These calculated values have been blurred a little, so none is exact

{"formula": "hexagonal La2O3", "sg": "P-3m1", "case": "vacancy on the La site beside Hf replacing a La atom", "xc": "approximate HSE06", "transition level above valence band (+1/0) [eV]": 1.08}
{"formula": "α-quartz SiO2", "case": "P substituting for Si next to a vacant O site", "xc": "approximate HSE06", "energy of the +1/0 transition above the valence band top [eV]": 5.15}
{"formula": "zinc-blende GaAs", "case": "In substituting for Ga next to a H_i interstitial", "xc": "approximate HSE06", "+1/-1 charge-state transition energy above the VBM [eV]": 0.57}
{"formula": "HfZrO4", "sg": "Pc", "case": "Si in place of one Hf atom beside C in place of one O atom, an ordered alloy", "xc": "approximate HSE06", "+1/-2 charge-state transition energy above the VBM [eV]": 3.43}
{"formula": "silicon", "case": "first-neighbour pair formed by one Fe atom in an interstitial position and the Au-on-Si substitution", "xc": "approximate HSE06", "transition level above valence band (+1/0) [eV]": 0.73}
{"formula": "cubic InP", "sg": "F-43m", "case": "vacancy on the P site", "xc": "approximate HSE06", "transition level above valence band (+3/+1) [eV]": 0.49}
{"formula": "monoclinic HfO2", "case": "Ti on Hf's site next to interstitial O", "xc": "approximate HSE06", "transition level above valence band (+2/+1) [eV]": 0.86}
{"formula": "α-BeO", "case": "nearest-neighbor pair of Li at a Be site and B at a Be site", "xc": "approximate HSE06", "remark": "some electrons of B_Be–Li_Be(-4) may be the host's own; B_Be–Li_Be(-4) may not be converged; B_Be–Li_Be(-6) can rearrange into a lower defect; some electrons of B_Be–Li_Be(-6) may be the host's own; B_Be–Li_Be(-6) may not be converged", "location of ε(-4/-6) above the valence band edge [eV]": 9.47}